formula  space group  functional  result
RbSi2AgGe2Br4O8  P1  ML-r²SCAN  valence-band hole effective mass 4.7 m_e
ZnGeOS  P21/m  ML-r2SCAN+rVV10  valence-band hole effective mass 0.88 m_e
NbOI  I-42d  ML-r2SCAN+rVV10  valence-band hole effective mass 2.93 m_e
Sc2Mn2O7  Fd-3m  ML-r2SCAN+U  valence-band hole effective mass 2.03 m_e
InZnLaSrO6  Pc  ML-r²SCAN  valence-band hole effective mass 2.64 m_e
Cd2W(PO4)2·2H2O  P-1  ML-r2SCAN+U  valence-band hole effective mass 7.1 m_e
Mg2CdO6S  P-1  ML-r²SCAN  valence-band hole effective mass 5.2 m_e
MgCo7Ge16Mo8O48  C2/c  ML-r2SCAN+U  valence-band hole effective mass 8.4 m_e
KBeRbSe2  Cmme  ML-r2SCAN+rVV10  valence-band hole effective mass 1.33 m_e
Ni4TlTa2O12  C2/c  ML-r2SCAN+U  valence-band hole effective mass 2.77 m_e
Gd2H2Br3Cl  P3m1  ML-r2SCAN+rVV10  valence-band hole effective mass 2.08 m_e
ZrGa2F6  P-3m1  ML-r2SCAN+rVV10  valence-band hole effective mass 0.65 m_e
BaPtP2O7  Pnma  ML-r²SCAN  valence-band hole effective mass 1.44 m_e
Hg2MgSe3  Imm2  ML-r²SCAN  valence-band hole effective mass 0.70 m_e
TlScKCsF6  P21/c  ML-r²SCAN  valence-band hole effective mass 5.6 m_e
VNb2Xe3F21  P1  ML-r²SCAN  valence-band hole effective mass 28.6 m_e
Cs4Ni2MoF12  I-4  ML-r2SCAN+U  valence-band hole effective mass 35 m_e
Ga2CuAgO4  P-6m2  ML-r2SCAN+rVV10  valence-band hole effective mass 2.75 m_e
Rh2FeU6Ba4O25  P-3  ML-r2SCAN+U  valence-band hole effective mass 11.6 m_e
InHgAgTe3  Cm  ML-r2SCAN+rVV10  valence-band hole effective mass 0.42 m_e
Ac2TlRb3O6  P-1  ML-r²SCAN  valence-band hole effective mass 3.9 m_e
ZnBe2Se2S  Cmc21  ML-r²SCAN  valence-band hole effective mass 0.75 m_e
VNaRb2O4  Cmc21  ML-r²SCAN  valence-band hole effective mass 9.9 m_e
AgSiIn2S4  P1  ML-r2SCAN+rVV10  valence-band hole effective mass 1.13 m_e
MnNiF8  P21212  ML-r2SCAN+rVV10  valence-band hole effective mass 16.0 m_e
CeTh7S8O8  I222  ML-r²SCAN  valence-band hole effective mass 1.16 m_e
MnSnO4  Cmmm  ML-r2SCAN+U  valence-band hole effective mass 1.76 m_e
K10Se4O  I4/m  ML-r2SCAN+rVV10  valence-band hole effective mass 13.5 m_e
Y3SiN4F  Pnma  ML-r²SCAN  valence-band hole effective mass 1.19 m_e
NiCuF4  Pc  ML-r2SCAN+U  valence-band hole effective mass 12.5 m_e
Na2Cs4Ge3S6Cl6  P1  ML-r2SCAN+rVV10  valence-band hole effective mass 6.5 m_e
BaGaCoSe4  P4/nbm  ML-r2SCAN+rVV10, without spin-orbit coupling, averaged at 300 K, over all directions  average effective mass of holes 1.66 m_e